# A fitted model's guesses for real and hypothetical materials

When the ZrO₂–LuTa interface, interfacial oxygen 2 nm⁻² is calculated with ML-r2SCAN (remark: a learned potential made the glass), the unrelaxed work of separation is 4.54 J/m². When ordered KGe₀.₇₅Si₀.₂₅P in Pm, no. 6 is calculated with ML-r2SCAN, the shear modulus is 12.4 GPa. When Hf3 W1(310) surface in Pm-3n, no. 223 is calculated with ML-r2SCAN, the surface energy is 1.95 J/m2. When Ba3 Co2 O12 Ra4 Te1 in Pc, no. 7 is calculated with ML-r2SCAN+U, the hole mass is 14.6 m_e.